| Crystal | Space group | Case | Functional | Remark | Result |
|---|---|---|---|---|---|
| film of BiHf on a-HfO2, with 4.5 O/nm² at the interface | - | - | ML-r2SCAN | a learned potential made the glass | ideal work of separation with unrelaxed surfaces 3.3 J/m2 |
| film of crystalline LaMoN2 on a-HfO2, with 2 O/nm² at the interface | - | - | ML-r2SCAN | a learned potential made the glass; this method failed a lab check | effective work function (EWF) 3.9 eV |
| Ta23Ba9.8O67.2 glass | - | - | ML-r2SCAN | a learned potential made the glass | static dielectric constant 16 |
| monoclinic K2Mn(SeO4)2·6H2O(010) surface | P2_1/c | from the bulk band edges | ML-HSE06 | - | E_vac − E_VBM 6.5 eV |